Crystal & Space group & System & Functional & Remark & Result \\
\hline
AsP$_3$O$_6$ & Pbam & - & ML-G0W0 with spin-orbit coupling & - & estimated E$_g$ 7.36 eV \\
BP(110)/CaMg$_2$N$_2$(0001) heterointerface & - & - & ML-r2SCAN+rVV10 with HSE06 band edges & - & valence-band edge of BP above that of CaMg$_2$N$_2$ -0.75 eV \\
Zn2AlC & P63/mmc & - & ML-PBEsol+SOC & - & electron-phonon resistivity at 300 K 10.1 micro-ohm cm \\
Si$_{0.15625}$Ge$_{0.71875}$Sn$_{0.125}$/Si heterojunction on a (001) Si$_{0.40625}$Ge$_{0.59375}$ substrate & - & - & ML-HSE06+SOC & this method failed a lab check & conduction-band edge of Si above that of Si$_{0.15625}$Ge$_{0.71875}$Sn$_{0.125}$ -0.60 eV \\
Na$_2$LaY$_2$Cu$_3$C$_4$O$_{18}$ & P2$_1$ & - & ML-r²SCAN & - & ε$_{elec}$ from r2SCAN 3.98 \\
SrHgSe$_2$ (0 1 0) & Pca2$_1$ & - & ML-r²SCAN & - & ionisation energy 6.01 eV \\
AgNi$_2$AlO$_4$ & Pmn2$_1$ & - & ML-HSE & - & estimated E$_g$ 2.37 eV \\
Ca$_2$MgPt$_2$ & Immm & - & ML-PBEsol+SOC & - & electron-phonon resistivity at 300 K 10.1 micro-ohm cm \\
cubic pyrochlore Sc$_2$Ge$_2$O$_7$ & - & - & ML-r²SCAN & - & estimated E$_g$ 4.27 eV \\
non-crystalline Ge$_{21.2}$Al$_{18.8}$O$_{39}$N$_{21}$ & - & - & ML-r2SCAN+rVV10 & a learned potential made the glass & elastic modulus 136 GPa \\
crystalline HfNi on amorphous Al2O3 & - & - & ML-r²SCAN & a learned potential made the glass; this method failed a lab check & effective work function 3.72 eV \\
CuZn(110) on top of polar orthorhombic hafnia-type ZrO$_2$(110) & - & - & ML-r2SCAN+rVV10 with HSE06 band edges & - & electron barrier height 2.05 eV \\
Li$_2$SnSe$_3$O$_{12}$ & R-3m & - & ML-r²SCAN & - & valence-band hole effective mass 4.2 m₀ \\
HfAl3 on Si(111) & - & - & ML-r2SCAN with HSE06 band edges & this method failed a lab check & electron barrier height 0.43 eV \\
Ca$_{0.5}$Pb$_{0.5}$TiO$_3$/BiAlO$_3$ heterojunction on a (001) BaTiO$_3$ substrate & - & - & an ML model of a dielectric-dependent hybrid+SOC & this method failed a lab check & conduction-band edge of BiAlO$_3$ above that of Ca$_{0.5}$Pb$_{0.5}$TiO$_3$ -0.28 eV \\
Zn$_2$Cu$_3$Ru$_4$O$_{18}$ & Fmm2 & - & ML-r²SCAN & - & plasma frequency 1.10 eV \\
NiPt$_3$Si$_4$ & P2$_1$/m & - & ML-r²SCAN & - & α$_V$/3 at 300 K 9.2 ppm/K \\
AlSb & Cm & temperature: 300 K & ML-r2SCAN+rVV10 & - & lattice thermal conductivity κ$_l$ in the absence of isotopic disorder 33 W/m·K \\
PdPt$_2$Au (0 0 1) & P2/m & - & ML-r²SCAN & - & surface energy per unit area 1.22 J/m^2 \\
non-crystalline La$_{35.3}$Si$_{5.3}$O$_{51.1}$N$_{8.3}$ & - & - & ML-r²SCAN & a learned potential made the glass & static relative permittivity 25.6 \\
ZnO(0001)A/ZnPtF$_6$(01-12) heterointerface & - & - & ML-r2SCAN+rVV10 with HSE06 band edges & - & valence-band edge of ZnO above that of ZnPtF$_6$ 0.87 eV \\
amorphous Al0.5Er0.5O1.09N0.27 on 4H-SiC & - & - & ML-r2SCAN with hybrid band edges & a learned potential made the glass; this method failed a lab check; 4f levels left out & conduction-band edge of Al$_{0.5}$Er$_{0.5}$O$_{1.09}$N$_{0.27}$ above that of 4H-SiC 0.42 eV \\
Ca4Y3LuP4S4 & Pmmn & - & ML-G0W0 with spin-orbit coupling & - & estimated E$_g$ 1.11 eV \\
Pr3SbSe3 & C2 & at 300 K & ML-r2SCAN+rVV10 & - & lattice thermal conductivity κ$_l$ in the absence of isotopic disorder 2.49 W/m·K \\